Formula	Space group	System	Theory	Surface formation energy [J/m2]
Bi6MoAs2P2O20	I-4c2	(112) surface	ML-r2SCAN+rVV10	0.76